| Formula | Space group | Functional | Bulk modulus B [GPa] |
|---|---|---|---|
| U3Mn2CrO12 | I4cm | ML-r2SCAN+U | 161 |
| Si5H14PtC14 | P1 | ML-r2SCAN+rVV10 | 24 |
| Sr3Sc7O13F | R3c | ML-r²SCAN | 137 |
| GeTe2 | I4/mcm | ML-r2SCAN+rVV10 | 36 |
| Mn3Ga58Ir9 | P-1 | ML-r²SCAN | 95 |
| Ca5Mg3Nb4Al2Au | P4/mmm | ML-r²SCAN | 50 |
| SrCu3As2Pd4Au | R-3m | ML-r²SCAN | 110 |
| AcOI | P4/nmm | ML-r2SCAN+rVV10 | 36 |
| CaHoIr2 | Fm-3m | ML-r²SCAN | 125 |
| Nb2SbO7F | P21/c | ML-r²SCAN | 146 |
| Ba4SrCa4 | I4/mmm | ML-r²SCAN | 11 |
| Rb2ZnF4 | I4/mmm | ML-r2SCAN+rVV10 | 51 |
| Ag4In3Ge3HO12 | P-43n | ML-r²SCAN | 80 |
| Na4AlSn3H8N2F15 | P-1 | ML-r²SCAN | 22 |
| Ti3Zn4Al5 | Pmmm | ML-r²SCAN | 116 |
| Ag4Zn3Al | I4/mmm | ML-r²SCAN | 107 |
| VCr3O11F | P1 | ML-r2SCAN+U | 19 |
| NiPtGa | P63/mmc | ML-r2SCAN+rVV10 | 212 |
| LiTi4Mn2N8 | R3m | ML-GGA-PBEsol | 229 |
| Ti6VSn | Amm2 | ML-r²SCAN | 108 |
| Na3Ag | Immm | ML-r²SCAN | 14 |
| Na4Er4Ir8S3O21 | P-1 | ML-r2SCAN+rVV10 | 134 |
| In3Ga13Si3S18 | Pa-3 | ML-r2SCAN+rVV10 | 44 |
| Ni5GaAs2 | Immm | ML-GGA-PBEsol | 170 |